Machine-learning estimates, not calculations

At the estimated r²SCAN+rVV10 level, the ZnF$_2$(100) (rutile structure)/NiAl(110) interface (remark: this method has passed no lab check, and failed one on pairs that react) shows a separation work of 0.77 J/m^2.

At the estimated r²SCAN+rVV10 level, Ag(100) [Fm$\bar{3}$m] on ThN(100) [Fm$\bar{3}$m] shows an ideal work of separation (W$_{sep}$) of 1.83 J/m^2.

According to estimated r²SCAN+rVV10, I4/mmm TiGa3(101) on R-3m LiPb(11-20) has an ideal work of separation (W$_{sep}$) of 1.45 J/m^2.

According to estimated r²SCAN+rVV10, NbP(001) [I4$_1$md] on Ba$_3$P$_{14}$(010) [P2$_1$/c] (remark: this method failed a lab check: work of separation) has an ideal work of separation (W$_{sep}$) of 2.09 J/m^2.

At the estimated r²SCAN+rVV10 level, Fe(100) [Im$\bar{3}$m] on ThTe(110) [Pm$\bar{3}$m] shows an ideal work of separation (W$_{sep}$) of 2.89 J/m^2.

According to estimated r²SCAN+rVV10, P4/mmm BaNb4O6(001) on P-62m SrAs(10-10) (remark: this method failed a lab check: work of separation) has an ideal work of separation (W$_{sep}$) of 1.3 J/m^2.

At the estimated r²SCAN+rVV10 level, P4/mmm MnGa(001) on P-3m1 CaMg2As2(10-11) (remark: this method failed a lab check: work of separation) shows an ideal work of separation (W$_{sep}$) of 1.36 J/m^2.

At the estimated r²SCAN+rVV10 level, ZrO$_2$(001) [P4$_2$/nmc] on HfZrO$_4$(001) [P2$_1$] [ferroelectric hafnia (100)] shows an ideal work of separation (W$_{sep}$) of 3.43 J/m^2.

According to estimated r²SCAN+rVV10, BaZrO$_3$(110) [Pm$\bar{3}$m] on GdAlO$_3$(100) [Pnma] has an ideal work of separation (W$_{sep}$) of 1.79 J/m^2.

According to estimated r²SCAN+rVV10, Y$_2$C$_3$(100) [I$\bar{4}$3d] on Hf$_3$Te$_2$(001) [I4/mmm] has an ideal work of separation (W$_{sep}$) of 1.03 J/m^2.

At the estimated r²SCAN+rVV10 level, IrSi(101) [Pnma] on Cu$_2$CdSiSe$_4$(010) [Pmn2$_1$] (remark: this method failed a lab check: work of separation) shows an ideal work of separation (W$_{sep}$) of 1.1 J/m^2.

According to estimated r²SCAN+rVV10, YPt$_2$(110) [Fd$\bar{3}$m] on TaO$_2$(110) [P4$_2$/mnm] has an ideal work of separation (W$_{sep}$) of 2.15 J/m^2.